Formula  Space group  Functional  Remark  Result
amorphous Ge33Sb8S49Se10  -  ML-r2SCAN+rVV10  a learned potential made the glass  density 3.58 g/cm^3
Zn₂Ga₂Cu₅Ni₃Ir₃  Imma, orthorhombic  ML-r2SCAN  -  shear modulus G 71 GPa